Learned estimates of DFT results for known or invented materials (not simulated directly):

an ML model of the study of adsorption in HSE06 (starting from r²SCAN's structures) predicts that the (10-2) surface of PrNb3O9 [P21/m] has an OH adsorption energy (HSE06) of 2.12 eV.
ML-DFT-r2SCAN gives a Ni$_{12}$Al$_{9}$Sn$_{2}$Si(001) slab [Pmmm] a r2SCAN-calculated chlorine adsorption energy ΔE_Cl of -0.41 eV.
ML-BEEF-vdW, on RPBE's structures predicts that a LaCoSi(100) slab [P4/nmm] has a H adsorption energy (BEEF-vdW) of -0.73 eV.
ML-RPBE predicts that the (01-12) surface of CaV2O6 [R-3m] has a DFT (RPBE) adsorption energy for N* of 2.81 eV.